# Estimates from a network trained on simulations

Li3Zn6Cr2AsO12 (space group P1) by ML-r2SCAN -> κ_L (avg., isotopically pure, 300 K, r2SCAN-BTE) 9 W/(m K)
SiO2/HfO2 (amorphous, oxide dipole layer with Dy/In = 50/50) by ML-r2SCAN (remark: a learned potential made the glass; this method failed a lab check; the HfO2 is largely crystalline) -> shift in threshold voltage -0.25 V
AgBiO2 (space group P6_3/mmc), (10-13) face, from the bulk band edges by ML-r2SCAN+U -> VBM depth below vacuum 4.6 eV
C12H19N3O5 (space group C2) by ML-r2SCAN -> estimated VBM–CBM gap 4.3 eV
GeS2 (space group Cmmm), S on Ge's site by ML-HSE06 (remark: further charges may be stable) -> acceptor ionization energy (0/-1) 1.7 eV
YSi2N3 (space group Cmcm) by ML-r2SCAN (remark: without LO-TO splitting) -> highest optical phonon frequency at Γ 1030 cm-1
InAlAs (In fraction 0.5625)/In0.625Al0.375As0.625P0.375 interface, coherently strained to (001)-oriented InP by ML-HSE06 + SOC (remark: this method failed a lab check) -> hole barrier from In0.5625Al0.4375As into In0.625Al0.375As0.625P0.375 0.1 eV
Li5Pd2CoTi2O10 (space group P1) by ML-r2SCAN+U -> estimated VBM–CBM gap 1.2 eV